A machine-learned model estimated all of the following values to approximate the stated functional; they are not calculations or measurements. Some random noise has been added.

For reference, the ML-r2SCAN relaxed adhesion energy (work per area to split the interface, minimized over which surface keeps the impurity) for the Al3Sc(111)/WSi-terminated W5Si3-structured W5Si3(110) boundary decorated with 1/2 ML of B (remark: not checked against measurements) is 2.9 J/m2.
This section concerns Cr(110) on Pb-terminated tetragonal perovskite-structured PbTiO3(100) with 0.81 ML of H where the two meet (remark: not checked against measurements), whose work of adhesion (energy per area to part the interface into relaxed surfaces, leaving the impurity where the energy is lower) in ML-r2SCAN is 0.5 J/m2.
The predicted separation energy per unit area (after relaxation, impurity kept on the side that minimizes the energy) for sinoite-structured Si2N2O(010) covered first with O at 0.92 monolayer coverage and then with Ag(111) (remark: not checked against measurements), using ML-r2SCAN, is 1.61 J/m2.
The value we adopt for the ML-r²SCAN+rVV10 relaxed work of separation (cost per unit area of detaching the film, with the impurity on the more favourable face) of W(110) in contact with anti-CdI2-structured Ta2C(01-11) across an interface containing H impurities at 1.0e15 cm⁻² (remark: this method has passed no lab check, and failed one on pairs that react) is 3.48 J/m2.
Question: For the Ru(0001)/Si-terminated X1 oxyorthosilicate-structured La2SiO5(010) boundary decorated with 0.10 ML of O (remark: not checked against measurements), what is the relaxed separation energy per unit area in ML-r2SCAN? Answer: about 0.6 J/m2.
ML-r²SCAN+rVV10 puts the interfacial work of separation for Fe(110) bonded to CuAl2-structured Ni2B(101) with 7.9 S atoms per square nanometre in between (remark: this method has passed no lab check, and failed one on pairs that react) at about 1.86 J/m2.
In the case of a film of Rh(001) on HfO2(001) (tetragonal zirconia type) with Mn impurities at 4.7e14 cm⁻² at the interface (remark: not checked against measurements), the relaxed work of adhesion from ML-r2SCAN is about 1.3 J/m2.
We consider Ni(111) in contact with Ga2O3(0001) (corundum type) across an interface containing 1.2e15 atoms/cm² of Si (remark: not checked against measurements), for which the ML-r2SCAN relaxed film-substrate work of separation is about 1.0 J/m2.
Method: ML-r2SCAN; property: work of adhesion (energy per area to part the interface into relaxed surfaces, leaving the impurity where the energy is lower); structure: the In(101)-on-rock salt-structured VC(110) interface carrying B impurities at 2.8e14 cm⁻² (remark: not checked against measurements); value: 1.1 J/m2.
Method: ML-r²SCAN+rVV10; property: impurity-modified work of separation; structure: Sn(100)/B-type pentoxide-structured Nb2O5(111) with an amount of H equivalent to 0.20 ML between film and substrate (remark: this method failed a lab check: a work of adhesion's change between two substrates); value: 0.5 J/m2.
